Surrogate-model predictions (not simulated directly)

Formula & Method & Remark & Threshold voltage shift [V] \\
\hline
amorphous SiO$_2$/HfO$_2$ interface modified by an oxide layer of 50 at.% Cs and 50 at.% Nb on a cation basis & ML-r2SCAN meta-GGA & a learned potential made the glass; this method failed a lab check; the HfO2 is largely crystalline & -1.21 \\
amorphous SiO$_2$/HfO$_2$ interface modified by an oxide layer of 50 at.% Al and 50 at.% Ra on a cation basis & ML-r2SCAN meta-GGA & a learned potential made the glass; this method failed a lab check; the HfO2 is largely crystalline & -0.61 \\
amorphous SiO$_2$/HfO$_2$ interface modified by an oxide layer of 50 at.% Mo and 50 at.% V on a cation basis & ML-r2SCAN meta-GGA & a learned potential made the glass; this method failed a lab check; the HfO2 is largely crystalline & -0.25 \\
amorphous SiO$_2$/HfO$_2$ interface modified by an oxide layer of 75 at.% In and 25 at.% C on a cation basis & ML-r2SCAN meta-GGA & a learned potential made the glass; this method failed a lab check; the HfO2 is largely crystalline & -0.16 \\
amorphous SiO$_2$/HfO$_2$ interface modified by an oxide layer of 75 at.% La and 25 at.% Bi on a cation basis & ML-r2SCAN meta-GGA & a learned potential made the glass; this method failed a lab check; the HfO2 is largely crystalline & -0.71 \\
amorphous SiO2/HfO2 with an oxide layer of 50% Ce and 50% P & ML-r2SCAN meta-GGA & a learned potential made the glass; this method failed a lab check; the HfO2 is largely crystalline & -0.58 \\
amorphous SiO$_2$/HfO$_2$ interface modified by an oxide layer of 50 at.% Ba and 50 at.% Tl on a cation basis & ML-r2SCAN meta-GGA & a learned potential made the glass; this method failed a lab check; the HfO2 is largely crystalline & -1.28 \\
amorphous SiO$_2$/HfO$_2$ interface modified by an oxide layer of 75 at.% V and 25 at.% Mo on a cation basis & ML-r2SCAN meta-GGA & a learned potential made the glass; this method failed a lab check; the HfO2 is largely crystalline & -0.24 \\